Wherever a method is named below, the value is a machine-learned estimate of what it would give, not a calculation or measurement. Some random noise has been added.

With ML-predicted r2SCAN+rVV10, the film-substrate work of separation (including relaxation, with the impurity remaining on the surface where it is more stable) for NiAl(110) on Ta-ended CuAl2-type Ta2B(001) with 3.0 Mn atoms per square nanometre where the two meet (remark: this method has passed no lab check, and failed one on pairs that react) is 3.5 J/m2.
For La(001)/Hf-ended SrHfO3(101) (orthorhombic perovskite structure) with C at a coverage of 2/3 ML between film and substrate (remark: not checked against measurements), we find the ML-predicted r2SCAN relaxed interfacial work of separation to be 1.04 J/m².
For the Mo(110)/ZrO2(001) (tetragonal zirconia structure) stack with an amount of C equivalent to 0.85 ML between the layers (remark: this method failed a lab check: a work of adhesion's change between two substrates), the work of separation at the ML-predicted r2SCAN+rVV10 level of theory is 0.6 J/m².
We consider Bi(0001) bonded to C49-type HfSi2(111) with B at a dose of 7.0e14 cm^-2 in between (remark: this method has passed no lab check, and failed one on pairs that react), for which the ML-predicted r2SCAN+rVV10 interfacial work of separation is 0.7 J/m².
In the ML-predicted r2SCAN+rVV10 description of Co(0001) on TiN(110) (rock salt structure) with N at a coverage of 0.25 ML between them (remark: this method has passed no lab check, and failed one on pairs that react), the relaxed adhesion energy (work per area to split the interface, minimized over which surface keeps the impurity) is 2.4 J/m2.
The table lists the ML-predicted r2SCAN+rVV10 impurity-modified work of separation for S-ended 211 MAX-type Ti2SC(0001) coated with W(110), with an amount of S equivalent to 0.67 ML at the boundary (remark: this method has passed no lab check, and failed one on pairs that react) as 0.3 J/m².
